# Estimates from a network trained on simulations for possibly hypothetical materials (not simulated directly)

ML-r2SCAN run on Ca3Zn4Si2 (calcium zinc silicide) [C2/m, #12] (remark: probably metallic, and in good metals electrons carry most of the heat) finished: amorphous limit of the lattice thermal conductivity = 0.85 W/m-K
ML-r2SCAN run on Ti2AuZn3 intermetallic [C2/m, #12] (remark: probably metallic, and in good metals electrons carry most of the heat) finished: amorphous limit of the lattice thermal conductivity = 0.88 W/m-K